# Neural-network predictions for known or invented materials (not first-principles results)

| Crystal | Space group | Case | Functional | Remark | Result |
|---|---|---|---|---|---|
| CsSnSb | Pnma | (001) surface | ML-DFT (r2SCAN) | - | ionization potential (IP) 3.5 eV |
| GdPd3O4 | Pm-3n, No. 223 | V_O^{0}, O-rich | ML-DFT (r2SCAN) | - | E_form 3.1 eV |
| Ta3Ge2C2(11-20) surface | P63/mmc, No. 194 | - | ML-DFT (r2SCAN) | - | specific surface energy 1.8 J m-2 |
| Nb4Bi2Pt2O15 | R-3c, No. 167 | Pt_Nb | ML-r²SCAN with HSE06 band edges | further charges may be stable | ε(0/−) − Ev 0.6 eV |
| tetragonal Pa(110)/cubic BeTe(110) | - | - | ML-r²SCAN+rVV10 | this method failed a lab check | separation work 1.4 J m-2 |
| SrSn0.25Hf0.75O3/Ca0.5Ba0.5TiO3, (001) orientation, at the in-plane lattice constant of LaLuO3 | - | - | an ML model of a dielectric-dependent hybrid + SOC | this method failed a lab check | conduction-band offset (Ba0.5Ca0.5TiO3 minus SrHf0.75Sn0.25O3) -2.6 eV |
| Rb2BaMo2PO10 | I4mm | - | ML-DFT (r2SCAN) | - | valence-band hole effective mass 4 mₑ |
| Ir3Rh on amorphous Al2O3 | - | - | ML-DFT (r2SCAN) | a learned potential made the glass; this method failed a lab check | WF_eff 5.0 eV |
| MnSi on In2AsP(110) | - | - | ML-r²SCAN with HSE06 band edges | this method failed a lab check | Ec − EF at the interface -0.2 eV |
| LaAlO3/KNbO3, (001) orientation, at the in-plane lattice constant of SrTiO3 | - | - | an ML model of a dielectric-dependent hybrid + SOC | this method failed a lab check | valence-band offset (LaAlO3 minus KNbO3) 0.0 eV |
| AuLa on top of a-Al2O3 | - | - | ML-DFT (r2SCAN) | a learned potential made the glass | work per unit area to separate the interface without relaxation 2.5 J m-2 |
| Mg2Sc6ZnS3 | I41/amd, No. 141 | - | ML-r²SCAN+rVV10 | - | bulk elastic modulus 75 GPa |
| PtTe | P4/nmm | - | ML-r²SCAN+U+rVV10 | without LO-TO splitting | highest optical phonon frequency at Γ 184 cm^-1 |
| Ca4As2O | I4/mmm, No. 139 | - | ML-DFT (r2SCAN) | - | average linear thermal expansion coefficient at room temperature 16 ×10⁻⁶ K⁻¹ |
| BiCuOSe(101) surface | P4/nmm, No. 129 | from the bulk band edges | ML-hybrid DFT (HSE06) | - | ionization potential (IP) 4.5 eV |
| magnesium indium tin oxide glass (In/(Mg+In+Sn) = 0.33, Sn/(Mg+In+Sn) = 0.31) | - | - | ML-r²SCAN+rVV10 | a learned potential made the glass | density 5.8 g/cc |
| 1L-WS2 supported on Mo(111) | - | - | ML-r²SCAN+rVV10 with HSE06 band edges | this method failed a lab check | Ec − EF at the interface 0.7 eV |
| Ta5Cl8 | C2/m, No. 12 | - | ML-DFT (r2SCAN) | without LO-TO splitting | highest optical phonon frequency at Γ 343 cm^-1 |
| amorphous C36B36N28 at 2.604 g/cm³ | - | - | ML-r²SCAN+rVV10 | a learned potential made the glass | Young's modulus 325 GPa |
| Hf2WZn | Fm-3m | - | ML-DFT (r2SCAN) | - | bulk elastic modulus 155 GPa |
| Cs24Pr8ScAs15O48 | P3m1, No. 156 | - | ML-DFT (r2SCAN) | - | enthalpy of formation -2.2 eV atom⁻¹ |
| Ca5Ge3 deposited on AlAs(001) | - | - | ML-r²SCAN with HSE06 band edges | this method failed a lab check | Ec − EF at the interface 0.7 eV |
| β-Al0.25In0.25Ga1.5O3/β-Ga1.75In0.25O3, (−201) orientation, at the in-plane lattice constant of β-Al1.5Ga0.5O3 | - | - | an ML model of a dielectric-dependent hybrid + SOC | this method failed a lab check | valence-band offset (β-Al0.25In0.25Ga1.5O3 minus β-In0.25Ga1.75O3) 0.0 eV |
| Fm-3m KBr(100) on Fm-3m CaS(100) | - | - | ML-r²SCAN+rVV10 | this method failed a lab check | separation work 0.4 J m-2 |
| Sr3HfO5 | P-4n2 | at 300 K | ML-r²SCAN+U | - | lattice contribution to thermal conductivity in the isotopically pure limit 1.9 W/m-K |
| Al | - | dilute W impurity | ML-DFT (r2SCAN) | - | solution energy referenced to the solute's elemental chemical potential -0.1 eV |
| GaSn9 | I-4 | neutral Sn vacancy, Sn-rich | ML-DFT (r2SCAN) | - | E_form 1.6 eV |
| Zr3Ni4 | R-3 | (0001) surface | ML-RPBE | - | H adsorption energy (RPBE) -0.6 eV |
| Cs2Au2Bi | P-3m1 | (10-13) surface | ML-DFT (r2SCAN) | - | specific surface energy 0.1 J m-2 |
| AgPd2Co9(10-14) surface | R-3m, No. 166 | - | ML-DFT (r2SCAN) | - | vacuum work function 4.5 eV |
| TlGa(LaO3)2 | R-3 | - | ML-DFT (r2SCAN) | - | valence-band hole effective mass 1.2 mₑ |
| cubic SiC2N4(110)/orthorhombic SrZnO2(001) stack, fit 2 | - | - | ML-r²SCAN+rVV10 with HSE06 band edges | - | valence-band offset (SiC2N4 minus SrZnO2) -0.3 eV |